Estimates, from a fitted model

For each compound: ML-estimated band gap [eV]; ML-estimated static dielectric constant
K0.1Ag1.9MoO4 (Fd-3m, No. 227): 3.36 9.1
Sr3Sn2.53Bi0.47Se8: 1.39 20.9
Ba0.41Cu0.001Cl1.589I: 2.30 6.2
Ce2.2Eu0.8FeGaS7: 1.60 16.0
K4CdSb2Cl12: 3.16 11.1
KCr0.3Sb4.7S8: 1.32 35.7
WSe1.5Te0.5: 1.43 13.3
CeCd3As3: 0.39 25.0
Mo0.97La0.03S2: 1.79 12.9
K3HoSb2: 0.89 12.3
K2PbCl6: 2.96 8.5
V4CrIn2BO16: 2.47 9.1
MgFe4PtS8 (Fd-3m, No. 227): 0.63 14.9
Ba2NbAuO6: 2.47 25.9
CuAgSbSe4 (Pna21, No. 33): 0.79 16.5
Nb2AgAs0.92P0.08S10: 1.70 10.5
BaK0.7Cu1.3GeSe4: 2.01 11.0
NaZn2GaO4: 3.63 7.8
P2SeO7: 5.58 7.3
LaBr0.9Cl2.1: 6.35 10.0
Hg0.85Cd0.15Se: 0.55 21.7
SrSbSe2Br: 1.58 27.7
Zn0.79Cd2.21P2 (P42/nmc, No. 137): 0.87 20.0
Bi2Cl0.09O2.91: 2.99 40.0